A fitted model's guesses for real and hypothetical materials:

| Formula | Symmetry | System | Functional | E$_{form}$ [eV] |
|---|---|---|---|---|
| Mg$_3$Te$_2$SeO$_9$ | #38 | neutral O monovacancy, at the O-rich extreme | ML-DFT-r2SCAN | 2.8 |
| Al$_3$W | #194 | neutral W monovacancy, at the W-rich extreme | ML-DFT-r2SCAN | 1.6 |
| Pt$_2$CuP$_2$ | #139 | neutral Pt monovacancy, at the Pt-rich extreme | ML-DFT-r2SCAN | 0.4 |
| La3MoO6 | P21/c | neutral La vacancy, La-rich | ML-DFT-r2SCAN | 5.9 |
| Mg$_2$MnAu$_2$ | #194 | neutral Au monovacancy, at the Au-rich extreme | ML-DFT-r2SCAN | 1.5 |
| InHf$_4$Y$_2$S$_6$ | #63 | neutral Y monovacancy, at the Y-rich extreme | ML-r2SCAN+rVV10 | 2.1 |
| Ag$_2$SrGeS$_4$ | #121 | neutral Ag monovacancy, at the Ag-rich extreme | ML-DFT-r2SCAN | 0.1 |
| HgPSe | Pnma | neutral Hg vacancy, Hg-rich | ML-DFT-r2SCAN | 0.9 |